BaAgSn3 (space group I4mm, no. 107)
functional: ML-r2SCAN
incompressibility: 49.3 GPa

Y2Cu2O5(112) surface (space group P4_122, no. 91)
functional: ML-RPBE
E_ads(Cl) from RPBE: -0.87 eV

La2WO6(01-1) surface (space group P-1, no. 2)
functional: ML-r2SCAN
surface energy γ: 0.69 J m⁻²

a-Al0.73Si0.16La0.11O1.58
functional: ML-r²SCAN+rVV10
remark: a learned potential made the glass
Young's modulus: 121 GPa

Mn5Pd6Sn (space group P2/m), (001) surface
functional: ML-r2SCAN
surface energy γ: 1.49 J m⁻²

Ca6Hf2Mn3Sn2O18 (space group P1, no. 1)
functional: ML-r²SCAN+U
remark: without LO-TO splitting
highest-frequency Γ mode without LO–TO splitting: 737 cm^-1

Ca3EuY10Au8(001) surface (space group I4/mmm, no. 139)
functional: ML-r2SCAN
workfunction: 2.78 eV

Y2Mn3Si20Os15 (space group R3, no. 146)
functional: ML-r2SCAN
heat of formation: -0.48 eV per atom

Ba8SrPd4 (space group C2/m, no. 12)
functional: ML-r2SCAN
incompressibility: 14.0 GPa

Ce4ThZr2O14 (space group I4/m)
functional: ML-r2SCAN
incompressibility: 187 GPa

Tl3Nb2S9 (space group P2_1/c, no. 14)
functional: ML-r²SCAN+rVV10
estimated band gap: 0.96 eV

Ca3Nd4As2H24O24 (space group P3)
functional: ML-r²SCAN and r²SCAN+rVV10
static dielectric constant ε0: 8.7

Co13Ni3(124) surface (space group Amm2, no. 38)
functional: ML-r2SCAN
surface energy γ: 2.46 J m⁻²

R-3m KLaO2(0001) on P42/mnm SnO2(101)
functional: ML-r²SCAN+rVV10
remark: this method failed a lab check
interface separation energy: 0.59 J m⁻²

SrCu2H6 (space group Pnma), temperature: 300
functional: ML-r2SCAN
average lattice thermal conductivity κL at 300 K without isotope scattering (Boltzmann transport equation, r2SCAN): 2.80 W m⁻¹ K⁻¹

CdAlCl4 (space group P-1)
functional: ML-r²SCAN+rVV10
hole effective mass mh*: 6.3 mₑ

Cs6Na3Pr2Co3H24 (space group Cmc21)
functional: ML-r2SCAN
heat of formation: -0.34 eV per atom

a-Ho0.6Ta0.4O1.63B0.18/4H-SiC insulator-semiconductor interface
functional: ML-r²SCAN with hybrid band edges
remark: a learned potential made the glass; this method failed a lab check; 4f levels left out
conduction band discontinuity (insulator relative to the semiconductor): 0.27 eV

LaCuO2(01-12)/TeO2(110) heterointerface
functional: ML-r²SCAN+rVV10 with HSE06 band edges
VBO (film − the substrate): 0.83 eV

diamond(111)–CaBi2 interface
functional: ML-r²SCAN with HSE06 band edges
remark: this method failed a lab check
n-SBH: 4.02 eV

MnGa(001)/BaGeF6(11-20) stack, fit 2
functional: ML-r²SCAN+rVV10
remark: this method failed a lab check
interface separation energy: 0.55 J m⁻²

MnMg5Cu2 (space group I4/mmm, no. 139)
functional: ML-r2SCAN
estimated band gap: 0.00 eV

ordered Mg0.5Zn0.5O (space group I-42d, no. 122), Ag at the Mg position, at the chemical potential limit most favorable to the defect
functional: ML-r²SCAN with HSE06 band edges
remark: further charges may be stable
formation energy ΔEf with the Fermi level at the center of the bandgap: 1.77 eV

CdZn2Se3 (space group Cc), neutral Cd vacancy, Cd-rich
functional: ML-r²SCAN+rVV10
formation enthalpy: 3.61 eV